These calculated values have been blurred a little, so none is exact

According to approximate HSE06, a V_O vacancy beside a F atom occupying an O site in α-Al2O3 has an association energy for F_O(+1) + v_O(0) → F_O–v_O(+1) of 0.12 eV.
According to approximate HSE06, a F_O substitution paired with substitutional Ti on the Hf sublattice in polar orthorhombic HfO2 has a charge-neutral pair binding energy of 2.6 eV.
According to approximate HSE06, one Sc atom in place of a host Si atom immediately neighbouring the Ge-on-Si substitution in 4H-SiC (P63mc) has a binding energy (positive if they attract) (Ge_Si(0) + Sc_Si(-1) → Ge_Si–Sc_Si(-1)) of 0.13 eV.
According to approximate HSE06, Au on the Si site paired with an extra, interstitial Mn atom in c-Si has a binding energy of the complex formed via Au_Si(-1) + Mn_i(+1) → Au_Si–Mn_i(0) of 1.28 eV.